# Learned estimates of DFT results for possibly hypothetical materials (not simulated directly)

According to ML-HSE, CaPuF6 (calcium plutonium fluoride) [P-1, No. 2] has a refractive index of 1.45. At the ML-r²SCAN level, intermetallic Ba2AuGa3 [Pmm2, No. 25] shows a Poisson's ratio (μ) of 0.29. At the ML-r²SCAN level, intermetallic ThZr2 [P63/mmc, No. 194] shows a fraction of incident sunlight absorbed by an opaque specimen of 31 %. At the ML-r2SCAN+U and HSE06 level, Al2Te3Mo4O15 [C2/m] shows an absolute infrared intensity of the most intense band of 3369 km/mol. At the ML-r2SCAN+rVV10 level, P63/mmc Ta3AlC2(0001) on P3221 SiO2(01-11) shows a d_min (film–substrate) of 2.1 Å. According to ML-r²SCAN, intermetallic NbVCo4 [F-43m, No. 216] has a predicted band gap including spin-orbit coupling of 0.0 eV. At the ML-HSE level, an O-on-Cd antisite defect in Mg3Cd4Ni8O15 (magnesium cadmium nickel oxide) [F-43m, No. 216] (remark: further charges may be stable) shows an E_CBM - E(+/0) of 1.9 eV. At the ML-r²SCAN level, intermetallic Sr7Pt2Au2 [Imm2, No. 44] shows a minimum Drude plasma frequency over polarization directions of 2.1 eV.